Estimates for ideal, clean interfaces

[ML-estimated r²SCAN+rVV10] YbIn(100)/Ni3S2(10-11) interface: interfacial work of separation = 2.2 J/m2
[ML-estimated r²SCAN+rVV10] Pnma TaVO5(100) on Pnma GeS(100): interfacial work of separation = 0.2 J/m2
[ML-estimated r²SCAN+rVV10] InAs(100)/Cs2GeF6(110) interface: interfacial work of separation = 0.3 J/m2
[ML-estimated r²SCAN+rVV10] Fd-3m Fe3O4(110) on Pnnm NiSb2(110): interfacial work of separation = 1.4 J/m2
[ML-estimated r²SCAN+rVV10] Pm-3n Mo3Si(110) on I-4 Zr3Te(110): interfacial work of separation = 4.6 J/m2
[ML-estimated r²SCAN+rVV10] Hf3AlN(010)/SiO2(101) (I-42d) interface (remark: this method failed a lab check: work of separation): interfacial work of separation = 3 J/m2
[ML-estimated r²SCAN+rVV10] cubic SrZrO3(110)/ZnO(11-20) interface: interfacial work of separation = 1.6 J/m2
[ML-estimated r²SCAN+rVV10] interface between Pt(111) and NiSi2(110) (fluorite structure) (remark: this method has passed no lab check, and failed one on pairs that react): interfacial work of separation = 4.2 J/m2